tetragonal Y5Rh4Au (P4/mmm, No. 123) / ML-r²SCAN / reflectance (dip in reflectance) 31.8 %
tetragonal Mg14BeAl (P4/mmm, No. 123) / ML-r²SCAN / reflectance (dip in reflectance) 80.4 %
tetragonal Mn2VPtN (P4/mmm, No. 123) / ML-r²SCAN / reflectance (dip in reflectance) 46.2 %
La6Zr3In2CSeO (Fm-3m) / ML-r²SCAN / reflectance (dip in reflectance) 46.2 %
tetragonal Ru4PtSn5 (P4/mmm, No. 123) / ML-r²SCAN / reflectance (dip in reflectance) 41.8 %
hexagonal MgGa4Al (P6/mmm, No. 191) / ML-r²SCAN / reflectance (dip in reflectance) 81.0 %
HfMgAg9Sn6Pd (P-3) / ML-r²SCAN / reflectance (dip in reflectance) 61.7 %
hexagonal TiGa4Al (P6/mmm, No. 191) / ML-r²SCAN / reflectance (dip in reflectance) 59.7 %
triclinic ScAl4Rh3C2 (P-1, No. 2) / ML-r²SCAN / reflectance (dip in reflectance) 41.4 %
Sr2La6In3 (P-62m) / ML-r²SCAN / reflectance (dip in reflectance) 53.6 %
Sc5Fe4Ga (P4/mmm) / ML-r²SCAN / reflectance (dip in reflectance) 42.4 %
tetragonal La3Mg2Al2Pd (P4/mmm, No. 123) / ML-r²SCAN / reflectance (dip in reflectance) 53.2 %
LuPtGa (P-62m) / ML-r²SCAN / reflectance (dip in reflectance) 40.6 %
orthorhombic Ba2SrGa2 (Immm, No. 71) / ML-r²SCAN / reflectance (dip in reflectance) 41.5 %
TiAl4Fe5AuS (R-3m) / ML-r²SCAN / reflectance (dip in reflectance) 45.7 %
Ti6InCu6Ge2Pt (C2) / ML-r²SCAN / reflectance (dip in reflectance) 45.6 %
monoclinic Er2MgScGaIr (Pm, No. 6) / ML-r²SCAN / reflectance (dip in reflectance) 44.7 %
tetragonal SrCu2SnGe (P4/nmm, No. 129) / ML-r²SCAN / reflectance (dip in reflectance) 32.3 %
monoclinic Ti3CTe3 (P21/m, No. 11) / ML-r²SCAN / reflectance (dip in reflectance) 38.2 %
tetragonal CaNiZnSi2 (I-4m2, No. 119) / ML-r²SCAN / reflectance (dip in reflectance) 33.4 %
trigonal ScCu2As2 (P-3m1, No. 164) / ML-r2SCAN+rVV10 / reflectance (dip in reflectance) 32.9 %
orthorhombic Hf2TiNi2 (Immm, No. 71) / ML-r²SCAN / reflectance (dip in reflectance) 46.5 %
tetragonal SbPd2Fe (P4/mmm, No. 123) / ML-r²SCAN / reflectance (dip in reflectance) 54.4 %
tetragonal Sc2Tc2Cd (I4/mmm, No. 139) / ML-r²SCAN / reflectance (dip in reflectance) 49.9 %